Approximate values: calculated results with some random noise added.

For a system consisting of Fm-3m Rh(110) on Ia-3 Lu2O3(110) (remark: this method failed a lab check: a barrier's change between two metals on one substrate), the approximate r2SCAN+rVV10 with HSE06 band edges barrier height ΦBp is 3.51 eV.
The value we adopt for the approximate r2SCAN+rVV10 with HSE06 band edges barrier height ΦBp of Fm-3m TaN(100) on Pnma Tl2BeF4(001) (remark: this method failed a lab check: a barrier's change between two metals on one substrate) is about 3.9 eV.
Approximate r2SCAN with HSE06 band edges barrier height ΦBp for RhO2 on a c-BN(110) substrate (remark: this method failed its lab check): about 1.0 eV.
Property: barrier height ΦBp; system: a TiAl(110)/MgAl2O4(100) stack (remark: this method failed a lab check: a barrier's change between two metals on one substrate); approximate r2SCAN+rVV10 with HSE06 band edges value: about 5.08 eV.
Approximate r2SCAN+rVV10 with HSE06 band edges predicts the barrier height ΦBp for Fm-3m DyH2(111) on P-3m1 Ge2Sb2Te5(0001) (remark: this method failed a lab check: a barrier's change between two metals on one substrate; 4f levels left out) to be about 0.03 eV.
For a system consisting of an YPt3(100)/CaCd2P2(10-11) stack (remark: this method failed a lab check: a barrier's change between two metals on one substrate), the approximate r2SCAN+rVV10 with HSE06 band edges barrier height ΦBp is 0.4 eV.
In approximate r2SCAN with HSE06 band edges, the barrier height ΦBp associated with MoNi4 on a 3C-SiC(001) substrate (remark: this method failed its lab check) is 1.2 eV.
For a-MgO on top of SiGe (remark: a learned potential made the glass; this method failed its lab check), the approximate r2SCAN with hybrid band edges band offset VBM(SiGe) − VBM(MgO) is about 3.0 eV.
For YZn on ZnO(000-1) (remark: this method failed its lab check), the barrier height ΦBp at the approximate r2SCAN with HSE06 band edges level of theory is about 2.96 eV.
For a TiSb2(112)/CaSc2O4(100) stack (remark: this method failed a lab check: a barrier's change between two metals on one substrate), approximate r2SCAN+rVV10 with HSE06 band edges gives the barrier height ΦBp as about 2.79 eV.
When Be3Mo on amorphous ZrO2 (remark: a learned potential made the glass; doubtful) is treated with approximate r2SCAN with HSE06 band edges, the barrier height ΦBp is 4.20 eV.
Q: What is the approximate r2SCAN+rVV10 with HSE06 band edges barrier height ΦBp for an Ag(110) contact to monolayer MoTe2 (remark: this method failed a lab check: a barrier's change between two contacts, against spectra)? A: 0.93 eV.
Modelling a Pd(110)/InGaN2(100) [wurtzite (11-20)] stack (remark: this method failed a lab check: a barrier's change between two metals on one substrate) with approximate r2SCAN+rVV10 with HSE06 band edges, one finds that the barrier height ΦBp is about 1.35 eV.
In this work, the barrier height ΦBp for a Zr(10-10) contact to monolayer WSi2N4 (remark: the sheet didn't stay whole; this method failed a lab check: a barrier's change between two contacts, against spectra) at the approximate r2SCAN+rVV10 with HSE06 band edges level is 2.5 eV.
If approximate r2SCAN+rVV10 with HSE06 band edges is used for a TaNi3(010)/RbTbSe2(10-14) stack (remark: this method failed a lab check: a barrier's change between two metals on one substrate; 4f levels left out), the resulting barrier height ΦBp is 1.6 eV.
The approximate r2SCAN with HSE06 band edges data give the barrier height ΦBp for GdSi on a Si(110) substrate, with Zr segregated at the interface (remark: this method failed its lab check; 4f levels left out) as 1.12 eV.
Based on approximate r2SCAN+rVV10 with HSE06 band edges, the barrier height ΦBp for a Pd5B2(100)/GaAs(110) stack (remark: this method failed a lab check: a barrier's change between two metals on one substrate) is estimated at about 1.1 eV.
